Machine-learning estimates, not calculations

When W on Si's site next to interstitial K in HfSiO4 in I41/amd is calculated with ML-DFT-HSE06 (remark: shallow levels aren't counted), the charge-state transition level (2+/+) referenced to the VBM is 3.7 eV. We ran ML-estimated DFT-HSE06 on the O-C pair (OP–CP) in cubic gallium phosphide (remark: shallow levels aren't counted) and found that its charge-state transition level (0/-) referenced to the VBM is 1.74 eV. We ran surrogate DFT-HSE06 on interstitial Be next to interstitial K in α-quartz SiO2 in P3221 (remark: shallow levels aren't counted) and found that its charge-state transition level (+/-) referenced to the VBM is 6.71 eV. We ran ML-estimated DFT-HSE06 on the H-Be pair (H_i–Be_Ge) in rutile germanium dioxide (remark: shallow levels aren't counted) and found that its charge-state transition level (+/0) referenced to the VBM is 0.52 eV. When the Ag-Ag pair (AgSi–AgSi) in diamond cubic silicon is calculated with ML-estimated DFT-HSE06 (remark: shallow levels aren't counted), the charge-state transition level (+/0) referenced to the VBM is 0.08 eV. When the Pt-O pair (PtC–OC) in carbon (C) in Fd-3m is calculated with ML-predicted DFT-HSE06 (remark: shallow levels aren't counted), the charge-state transition level (2+/+) referenced to the VBM is 0.3 eV. When the Li-Be pair (LiZr–BeZr) in monoclinic zirconia is calculated with ML-predicted DFT-HSE06 (remark: shallow levels aren't counted), the charge-state transition level (-/2-) referenced to the VBM is 1.78 eV. When K on Si's site next to P on C's site in 4H-SiC in P63mc is calculated with ML-DFT-HSE06 (remark: shallow levels aren't counted), the charge-state transition level (-/2-) referenced to the VBM is 1.84 eV. When N on O's site next to Te on O's site in alpha-Al2O3 in R-3c is calculated with ML-predicted DFT-HSE06 (remark: shallow levels aren't counted), the charge-state transition level (5+/4+) referenced to the VBM is 0.27 eV. We ran ML-DFT-HSE06 on Ge on Al's site next to Si on Al's site in rhombohedral LaAlO3 in R-3c (remark: shallow levels aren't counted) and found that its charge-state transition level (+/0) referenced to the VBM is 5.24 eV. When the Ti-Te pair (TiHf–TeO) in HZO (HfZrO4) in Pc (modeled as an ordered alloy) is calculated with ML-estimated DFT-HSE06 (remark: shallow levels aren't counted), the charge-state transition level (4+/2+) referenced to the VBM is 1.46 eV. When In on Mo's site next to N on S's site in 2H-MoS2 in P63/mmc is calculated with estimated DFT-HSE06 (remark: shallow levels aren't counted), the charge-state transition level (-/2-) referenced to the VBM is 0.6 eV.